Estimates, from a fitted model

ML-estimated a lattice parameter [ångströms]:
tetragonal CdAg₂I₄ (I-42m, tetragonal) is 6.45
Cd₂HgO₃PSc (P4/nmm, tetragonal) is 4.126
Ba₃GaN₃ (P6₃/m, hexagonal) is 8.57
Li2MgCo0.25Ni1.65 (P4/mbm) is 6.73
Ca₂Ge₂Al₄Fe (I4/mmm, tetragonal) is 4.886
SmCsCoF₆ (Fd-3m, cubic) is 8.94
Ge₅H₈Cl₄ (I-4, tetragonal) is 8.65
Cd(ScO2)2 (Fd-3m) is 9.58